Output of a DFT surrogate (not simulated directly):

Calculations on O4 Sn1 U1 (#57) with ML-r2SCAN yield a max. phononic bandgap width of 23 cm^-1.

Calculations on Cu1 Mg1 O3 Sc1 (#197) with ML-r2SCAN yield a max. phononic bandgap width of 11 cm^-1.

Calculations on nickel(II) selenate (#62) with ML-r2SCAN yield a max. phononic bandgap width of 247 cm^-1.

Calculations on Ba2 O6 Sr1 W1 (#12) with ML-r2SCAN yield a max. phononic bandgap width of 119 cm^-1.

With ML-r2SCAN, we obtain for Ir1 O14 Pt3 Tl4 (#176) a max. phononic bandgap width of 50 cm^-1.

Calculations on Cd1 O5 Ti2 (#59) with ML-r2SCAN yield a max. phononic bandgap width of 20 cm^-1.

Calculations on Ca1 O7 Pb1 V2 (#15) with ML-r2SCAN yield a max. phononic bandgap width of 173 cm^-1.

With ML-r²SCAN+U, we obtain for Ag1 Co1 F6 In1 (#163) a max. phononic bandgap width of 27 cm^-1.